Estimated by a model fitted to DFT

Q: What does estimated r2SCAN+rVV10 give for PbTi3O7(001) with an Au(111) overlayer (remark: this method failed a lab check: work of separation)?
A: The work of separation per unit area is 0.66 J/m^2.

Q: What does estimated r2SCAN+rVV10 give for CoSn(10-10) with a PtCoO2(01-12) overlayer?
A: The work of separation per unit area is 2.2 J/m^2.

Q: What does estimated r2SCAN+rVV10 give for tetragonal PbTiO3(100) with a tetragonal YSi2(001) overlayer (remark: this method failed a lab check: work of separation)?
A: The work of separation per unit area is 1.49 J/m^2.

Q: What does estimated r2SCAN+rVV10 give for LiBr(110) with a TiH2(112) overlayer (remark: this method failed a lab check: work of separation)?
A: The work of separation per unit area is 0.64 J/m^2.

Task: estimate the estimated r2SCAN+rVV10 result for PbTe(100) with a ZrPtGe(001) overlayer (remark: this method failed a lab check: work of separation).
Answer: work of separation per unit area 1.35 J/m^2

Task: estimate the estimated r2SCAN+rVV10 result for Nb3Te(100) with a ZrTe3(001) overlayer.
Answer: work of separation per unit area 1.88 J/m^2

Task: estimate the estimated r2SCAN+rVV10 result for Li3Sb(111) with a Mo2GaC(0001) overlayer (remark: this method failed a lab check: work of separation).
Answer: work of separation per unit area 2 J/m^2

Task: estimate the estimated r2SCAN+rVV10 result for SrH2(001) with a RbAlF4(100) overlayer.
Answer: work of separation per unit area 0.73 J/m^2